Surrogate-model predictions

ML-estimated r2SCAN+rVV10 predicts that a film of YB₄ (100) on SnF₄ (001) (remark: this method failed a lab check: work of separation) has an interfacial work of separation of 2.1 J/m2. ML-estimated r2SCAN+rVV10 predicts that a film of AcH₂ (110) on MgSiAs₂ (100) (remark: this method failed a lab check: work of separation) has an interfacial work of separation of 1.8 J/m2. ML-estimated r2SCAN+rVV10 gives a film of δ-NbN (100) on Rh₂P (110) an interfacial work of separation of 2.5 J/m2. ML-estimated r2SCAN+rVV10 gives P2/c ScNbO4(010) on F-43m BAs(110) an interfacial work of separation of 0.6 J/m2. ML-estimated r2SCAN+rVV10 predicts that Cmce CoGe2(201) on Pm-3n V3Si(110) has an interfacial work of separation of 4.3 J/m2. ML-estimated r2SCAN+rVV10 gives a film of SiS₂ (010) on SrBi₂Ta₂O₉ (100) an interfacial work of separation of 0.3 J/m2. ML-estimated r2SCAN+rVV10 predicts that a film of RbNdS₂ (0001) on GeSb₂Te₄ (0001) has an interfacial work of separation of 0.3 J/m2. ML-estimated r2SCAN+rVV10 gives a film of TlBiTe₂ (0001) on YI₃ (0001) an interfacial work of separation of 0.2 J/m2. ML-estimated r2SCAN+rVV10 gives P63mc CdSe(11-20) on Pnma SrGd2O4(001) an interfacial work of separation of 0.6 J/m2. ML-estimated r2SCAN+rVV10 gives a film of LuMg (100) on SrTiN₂ (001) (remark: this method failed a lab check: work of separation) an interfacial work of separation of 2.2 J/m2. ML-estimated r2SCAN+rVV10 predicts that a film of CaF₂ (110) on cubic CuI (110) has an interfacial work of separation of 0.2 J/m2. ML-estimated r2SCAN+rVV10 predicts that a film of BaAg₅ (112̄1) on Sb (011̄5) has an interfacial work of separation of 1.2 J/m2. ML-estimated r2SCAN+rVV10 gives a film of MgAu (110) on Zr₂Si (211) an interfacial work of separation of 2.4 J/m2. ML-estimated r2SCAN+rVV10 gives a film of Mo₂B (101) on Ca₄As₂O (001) (remark: this method failed a lab check: work of separation) an interfacial work of separation of 1.8 J/m2. ML-estimated r2SCAN+rVV10 gives a film of Y₃Ge₅ (011) on Cr₃C₂ (001) an interfacial work of separation of 3.1 J/m2. ML-estimated r2SCAN+rVV10 predicts that a film of K (110) on monoclinic BiVO₄ (010) (remark: this method failed a lab check: work of separation) has an interfacial work of separation of 1.1 J/m2. ML-estimated r2SCAN+rVV10 gives a film of Ca (110) on PtGe₂ (010) an interfacial work of separation of 2.6 J/m2. ML-estimated r2SCAN+rVV10 predicts that a film of Ti₃AlC (100) on Y₂C₃ (100) has an interfacial work of separation of 3.1 J/m2. ML-estimated r2SCAN+rVV10 predicts that a film of AlInAs₂ (100) [zincblende (110)] on Cu₃TaTe₄ (100) has an interfacial work of separation of 0.5 J/m2. ML-estimated r2SCAN+rVV10 gives a film of Ir₂Si (010) on Te (101̄0) (remark: this method failed a lab check: work of separation) an interfacial work of separation of 2 J/m2. ML-estimated r2SCAN+rVV10 predicts that fluorite-type CeO₂ (110) covered by Ga (010) (remark: this method failed a lab check: a work of adhesion's change between two substrates) has an interfacial work of separation of 1.5 J/m2. ML-estimated r2SCAN+rVV10 gives wolframite-type ZnWO₄ (010) covered by Ta (110) (remark: this method failed a lab check: a work of adhesion's change between two substrates) an interfacial work of separation of 2.2 J/m2. ML-estimated r2SCAN+rVV10 gives a film of ZrGe (110) on Cu₂CdSnS₄ (001) (remark: this method failed a lab check: work of separation) an interfacial work of separation of 1.2 J/m2. ML-estimated r2SCAN+rVV10 predicts that a film of NdZn (100) on β-W (110) has an interfacial work of separation of 3.7 J/m2. ML-estimated r2SCAN+rVV10 gives a film of ZrCl₂ (0001) on SiO₂ (101) (P4₁2₁2) an interfacial work of separation of 0.4 J/m2. ML-estimated r2SCAN+rVV10 gives Fm-3m Ir(100) on I4/mcm Cr5B3(101) an interfacial work of separation of 6.3 J/m2. ML-estimated r2SCAN+rVV10 gives a film of fcc Co (110) on ScNiBi (110) (remark: this method failed a lab check: work of separation) an interfacial work of separation of 2.9 J/m2. ML-estimated r2SCAN+rVV10 predicts that a film of Ru (0001) on Ti₃AlC (100) has an interfacial work of separation of 4.5 J/m2. ML-estimated r2SCAN+rVV10 predicts that I-42d AgInS2(101) on Pm-3m RbCaF3(110) has an interfacial work of separation of 0.9 J/m2. ML-estimated r2SCAN+rVV10 gives a film of Y₃Ge₄ (001) on ZrGeTe₄ (010) (remark: this method failed a lab check: work of separation) an interfacial work of separation of 1.1 J/m2. ML-estimated r2SCAN+rVV10 gives a film of VN (100) on Ta₂Ni (101) an interfacial work of separation of 3.2 J/m2. ML-estimated r2SCAN+rVV10 gives Fm-3m TbTe(100) on P63/mmc LaSeF(10-12) (remark: this method failed a lab check: work of separation) an interfacial work of separation of 0.9 J/m2.